Cu3AgZn2 (No. 24), neutral Cu vacancy (V_Cu), Cu-rich chemical potentials | ML-DFT (r2SCAN) | formation energy 0.60 eV
TlTh2Mn3O12 (No. 1) | ML-DFT (r2SCAN) | formation energy -2.42 eV/atom
Y3Au3Bi4 (No. 220), substitutional Ru on the Y site (Ru_Y) | ML-r2SCAN+rVV10 with HSE06 band edges (remark: further charges may be stable) | transition level above valence band (+1/0) 0.14 eV
Li3Sc3Ag10B4F36 (No. 2) | ML-DFT (r2SCAN) | electronic permittivity 2.72
TaB on an AlP(001) substrate | ML-DFT (r2SCAN) | interface energy 2.03 J/m²
LaNiRhGaSn (No. 129) | ML-DFT (r2SCAN) | estimated band gap 0.00 eV
Be4BPS4 (R3m), Li on Be's site | an ML model of the study of a defect (r2SCAN, against HSE06's band edges) (remark: further charges may be stable) | defect's formation energy in mid-gap, under the growth that favours it 0.35 eV
interface of InAlSb (25% In) with InAsSb (43.75% Sb), strained to GaSb (001) | ML-HSE06 + SOC (remark: this method failed a lab check) | hole barrier from the first layer into the second -0.05 eV
a-Te0.54Zr0.46 | ML-r2SCAN with HSE06's shift (remark: a learned potential made the glass; this method failed a lab check) | estimated Tauc gap 1.88 eV
Nb3Ga2 on a BP(001) substrate | ML-DFT (r2SCAN) | interface energy 1.47 J/m²
B1 KF, (110) surface, from the bulk band edges | ML-DFT (r2SCAN) | ionization energy 6.66 eV
a-Ta0.7Si0.3O2.35 in contact with Si | ML-r2SCAN with hybrid band edges (remark: a learned potential made the glass; this method failed a lab check) | electron barrier 0.78 eV
CaIr2P2 (No. 154), substitutional Si on the P site (Si_P), at the allowed chemical potentials that minimize its formation energy | ML-r2SCAN with HSE06 band edges (remark: further charges may be stable) | formation energy with Fermi level in mid gap 0.27 eV
CuPd(110) on MgAl2O4(001) (spinel structure) | ML-r2SCAN+rVV10 with HSE06 band edges | electron barrier 3.58 eV
β-CaB4O7, B self-interstitial (B_i), at the allowed chemical potentials that minimize its formation energy | ML-r2SCAN with HSE06 band edges (remark: further charges may be stable) | formation energy with Fermi level in mid gap 5.10 eV
amorphous Ca64Bi36 oxide | ML-r2SCAN+rVV10 (remark: a learned potential made the glass) | Young's modulus 53 GPa
La2Si2SnGe2Pd12 (I4/mmm) | ML-DFT (r2SCAN) | estimated band gap 0.00 eV
H28PdC36N2O2 (No. 216) | ML-r2SCAN+rVV10 | hole mass 9.6 m_e
P6_3mc CdBr2(0001) [4H polytype]/Pnma GaO2H(100) junction | ML-r2SCAN+rVV10 (remark: this method failed a lab check) | work of separation 0.23 J/m²
BaO (P213) | ML-DFT (r2SCAN) | electronic permittivity by r2SCAN 3.97
film of P3_121 GeO2(10-10) on I4/mmm Bi2O2Se(103), fit 3 | ML-r2SCAN+rVV10 with HSE06 band edges | valence offset (film less substrate) -2.71 eV
Ti(0001)/MoSi2(110) (molybdenum disilicide structure) | ML-r2SCAN+rVV10 (remark: this method failed a lab check) | work of separation 4.74 J/m²
a-Ge0.41S0.31Sn0.28 | ML-r2SCAN with HSE06's shift (remark: a learned potential made the glass; this method failed a lab check) | estimated Tauc gap 0.38 eV
Cu2Pb2HBr3 (No. 156) | ML-HSE06+D3 | estimated band gap 1.57 eV
amorphous Mo80La10Al10 oxynitride with 56% N | ML-r2SCAN with HSE06's shift (remark: a learned potential made the glass; this method failed a lab check) | estimated Tauc gap 2.92 eV
ZnPt3 (Pm-3m) | ML-DFT (r2SCAN) | estimated band gap 0.00 eV
BaAg2ZrF8 (No. 35) | ML-DFT (r2SCAN) | electronic permittivity 2.54
I4/mmm Ba2SnO4(001)/I4/mcm W2B(001) junction | ML-r2SCAN+rVV10 (remark: this method failed a lab check) | work of separation 1.58 J/m²
interface of InGaN (37.5% In) with AlN, strained to GaN (0001) | ML-HSE06 + SOC (remark: this method failed a lab check) | hole barrier from the first layer into the second 0.95 eV
SbB3Se6 (No. 11), (001) surface, from the bulk band edges | ML-r2SCAN+rVV10 | ionization energy 5.29 eV
IrTe2/ZrNCl monolayer junction | ML-r2SCAN+rVV10 | unrelaxed work of separation 0.22 J/m²
SrC3 (No. 71) | ML-DFT (r2SCAN) | estimated band gap 0.00 eV